{"formula": "(101̄0) Cd₂InAlO₅ surface", "sg": "#194", "case": "from the bulk band edges", "xc": "ML-r2SCAN", "valence band maximum below the vacuum level [eV]": 5.99}
{"formula": "interface of K₀.₅Na₀.₅Ta₀.₇₅Nb₀.₂₅O₃ with LaAlₓSc₁₋ₓO₃ (x = 0.25), (001) orientation, at the in-plane lattice constant of BaHf₀.₂₅Ti₀.₇₅O₃", "xc": "an ML model of a dielectric-dependent hybrid + SOC", "remark": "this method failed a lab check", "conduction band offset ΔE_c (positive if lower in the first layer) [eV]": 2.76}
{"formula": "LiLa3GeS7", "sg": "Pnma", "case": "temperature: 300", "xc": "ML-r2SCAN", "κ_L (avg., isotopically pure, 300 K, r2SCAN-BTE) [W/m·K]": 1.70}
{"formula": "NbFe2Ir", "sg": "P4/mmm", "xc": "ML-r2SCAN", "ω_p [eV]": 4.96}
{"formula": "hafnium germanate", "sg": "#140", "xc": "ML-HSE06", "ε_s": 15.0}
{"formula": "(112) TaZn₂Ga surface", "sg": "#123", "xc": "ML-r2SCAN", "work function [eV]": 4.47}
{"formula": "La₂ZrBe₄", "sg": "#166", "xc": "ML-r2SCAN+rVV10", "bulk modulus B [GPa]": 56}
{"formula": "(001) zinc tin arsenide surface", "sg": "#115", "case": "from the bulk band edges", "xc": "ML-HSE06", "valence band maximum below the vacuum level [eV]": 4.84}
{"formula": "SnBi₂Te", "sg": "#129", "case": "neutral Te monovacancy, Te-rich growth conditions", "xc": "ML-r2SCAN", "formation energy [eV]": 1.68}
{"formula": "KPr₃Cu₂As₂", "sg": "#6", "xc": "ML-r2SCAN", "formation enthalpy [eV atom⁻¹]": -0.79}
{"formula": "ScHfRu4", "sg": "P4/mmm", "xc": "ML-r2SCAN", "G [GPa]": 88}
{"formula": "interface between lanthanum monoselenide and germanium(111)", "xc": "ML-r2SCAN with HSE06 band edges", "remark": "this method failed a lab check", "n-type SBH [eV]": 0.59}
{"formula": "amorphous In0.9Ti0.1S1.13N0.28 on GaAs", "xc": "ML-r2SCAN with hybrid band edges", "remark": "a learned potential made the glass; this method failed a lab check", "conduction band offset (CBO, the insulator minus the semiconductor) [eV]": -0.04}
{"formula": "amorphous Si–As–Te–S (13 at.% Si, 11 at.% As, 15 at.% Te and 61 at.% S)", "xc": "ML-r2SCAN+D3", "remark": "a learned potential made the glass", "estimated band gap excluding tail states [eV]": 1.78}
{"formula": "amorphous Hf0.6Mg0.4O1.6 on monolayer MoSe2", "xc": "ML-r2SCAN with hybrid band edges", "remark": "a learned potential made the glass; this method failed a lab check", "conduction band offset (CBO, the insulator minus the semiconductor) [eV]": 2.48}
{"formula": "Y2O2(CN2)", "sg": "P-3m1", "case": "(0001) surface, from the bulk band edges", "xc": "ML-HSE06", "valence band maximum below the vacuum level [eV]": 6.73}
{"formula": "Si-terminated W5Si3-structured pentatungsten trisilicide (110) covered by chromium(110)", "xc": "ML-r2SCAN+rVV10", "remark": "this method failed a lab check", "work of separation W_sep [J/m2]": 3.98}
{"formula": "rhodium(111)–1L hafnium disulfide interface", "xc": "ML-r2SCAN+rVV10 with HSE06 band edges", "remark": "this method failed a lab check", "n-type SBH [eV]": 0.55}
{"formula": "interface between titanium aluminide and zinc telluride (110)", "xc": "ML-r2SCAN", "interfacial energy [J/m2]": 0.75}
{"formula": "GdBiTe₃", "sg": "#160", "xc": "ML-r2SCAN+rVV10", "conduction-band effective mass [m_0]": 0.98}
{"formula": "HfPaAs", "sg": "#166", "xc": "ML-r2SCAN", "G [GPa]": 58}
{"formula": "AuCuSb2Se4", "sg": "P21/m", "xc": "ML-r2SCAN+D4", "estimated band gap E_g [eV]": 0.54}
{"formula": "olivine-type LiScSiO₄", "case": "at 300 kelvin", "xc": "ML-r2SCAN", "k_L (no isotope scattering) [W/m·K]": 4.5}
{"formula": "interface between LaPt₂ and germanium(110)", "xc": "ML-r2SCAN with HSE06 band edges", "remark": "this method failed a lab check", "n-type SBH [eV]": 0.57}